benitoite-type BaGe3O9Ti by ML-r2SCAN meta-GGA => polaron binding energy E_pol (electron) 302 meV